Machine-learning estimates for real and hypothetical materials (not simulated directly):

Task: estimate the ML-HSE result for substitutional F on the O site in AuAsO4 (C2/c, monoclinic) (remark: further charges may be stable).
Answer: (+/0) donor level below the conduction band 1.96 eV

Task: estimate the ML-r²SCAN result for a neutral Co vacancy defect in V2CoC (P6_3/mmc, hexagonal) (Co-rich).
Answer: E_f (unrelaxed) 1.64 eV

Task: estimate the ML-r2SCAN+rVV10 result for Ti-ended 211 MAX-type Ti2SC(0001) covered by rhodium(111).
Answer: equilibrium interfacial distance d0 2.23 Å

Task: estimate the ML-r2SCAN+rVV10 result for cadmium fluoride (110) deposited on copper disulfide (100).
Answer: shortest distance across the interface 2.69 Å